Surrogate-model predictions

- monoclinic hafnia [#14], O–P complex (O_{i}–P_{Hf}): ML-DFT-HSE06 (remark: shallow levels aren't counted) transition level above valence band (-1/-3) 4.48 eV
- 4H-silicon carbide, Y–Cr complex (Y_{C}–Cr_{C}): estimated DFT-HSE06 (remark: shallow levels aren't counted) transition level above valence band (+3/+2) 0.6 eV
- alpha-aluminum oxide [#167], Co–Si complex (Co_{i}–Si_{O}): ML-DFT-HSE06 (remark: shallow levels aren't counted) transition level above valence band (+8/+6) 1.09 eV